* LiSc₂TaO₆ in R3, native O interstitial: ML-r2SCAN (remark: further charges may be stable) donor level (+/0) above E_v 1.21 eV
* CaC₂ in I4/mmm, Ti-for-C substitution: ML-HSE06 (remark: further charges may be stable) donor level (+/0) above E_v 2.08 eV
* GaN in F4̄3m, Si-for-Ga substitution: ML-HSE06 (remark: further charges may be stable) donor level (+/0) above E_v 2.98 eV
* Gd₂HfO₅ in Pnma, Gd-on-Hf antisite: ML-r2SCAN with HSE06 band edges (remark: further charges may be stable) donor level (+/0) above E_v 0.50 eV
* double perovskite La₂MgGeO₆, Zr-for-La substitution: ML-r2SCAN with HSE06 band edges (remark: further charges may be stable) donor level (+/0) above E_v 4.97 eV
* Na₂ZrSe₂S in C2/m, S vacancy: ML-r2SCAN+rVV10 with HSE06 band edges (remark: further charges may be stable) donor level (+/0) above E_v 1.98 eV
* SiC in R3m, B-for-C substitution: ML-HSE06 (remark: further charges may be stable) donor level (+/0) above E_v 0.17 eV